According to ML-r2SCAN+rVV10, Pd2 Se4 Ta1 (space group Pbam, #55) has a ΔEf of -0.6 eV atom⁻¹.